Output of a DFT surrogate for materials that may not exist (not calculations):

crystal & symmetry & case & theory & remark & result \\
\hline
amorphous bismuth lanthanum oxide (Bi0.54La0.46O1.5) & - & - & ML-r2SCAN+rVV10 & a learned potential made the glass & ρ 7.2 g/cc \\
ordered K0.75Na0.25MnCuTe3 & R-3m, No. 166 & - & ML-DFT (r2SCAN) & - & bulk modulus 33 GPa \\
Li7TaN4 & P4_2/nmc, No. 137 & - & ML-DFT (r2SCAN) & - & formation energy per atom -1.0 eV/atom \\
Pd15CuZnAu7 & P1 & - & ML-DFT (r2SCAN) & - & formation energy per atom -0.1 eV/atom \\
Ti4InC2As & P-6m2 & - & ML-DFT (r2SCAN) & - & shear modulus G 100 GPa \\
Fm-3m Rb2SnCl6(110) on R3m InGaZnO4(11-20) & - & - & ML-r2SCAN+rVV10 with HSE06 band edges & - & valence band offset Ev(Rb2SnCl6) − Ev(InGaZnO4) -1.5 eV \\
Y3Ti5Al17Zn3Rh12 & P4mm, No. 99 & - & ML-DFT (r2SCAN) & - & estimated bandgap 0.0 eV \\
Ir-doped Mo at 500 K & - & - & ML-DFT (r2SCAN) & - & Gibbs free energy of grain boundary segregation -1.3 eV \\
Ba3SrCaZn4In3 & P2_1/m, No. 11 & - & ML-r2SCAN+rVV10 & - & formation energy per atom -0.4 eV/atom \\
rhombohedral ZnPtF6 (01-12) deposited on orthorhombic Ca2Ga2O5 (010) & - & - & ML-r2SCAN+rVV10 with HSE06 band edges & - & valence band offset Ev(ZnPtF6) − Ev(Ca2Ga2O5) -1.6 eV \\
BaAgSb(210) slab & Pnma, No. 62 & from the bulk band edges & ML-DFT (r2SCAN) & - & ionisation energy 3.3 eV \\
interface between terbium and α-Ga2O3 (0001) & - & - & ML-r2SCAN with HSE06 band edges & this method failed a lab check; 4f levels left out & n-type SBH 0.0 eV \\